Estimated by a model fitted to DFT

ML-predicted r2SCAN+rVV10 gives P-3m1 Ta2C(0001) on Fm-3m Na2Se(110) (remark: this method failed a lab check: work of separation) an ideal work of separation (W_sep) of 1.29 J/m².
ML-predicted r2SCAN+rVV10 gives the TiAlN2(001) (P4/mmm) [rock salt (100)]/ZrIr3(111) (Pm-3m) interface an ideal work of separation (W_sep) of 3.59 J/m².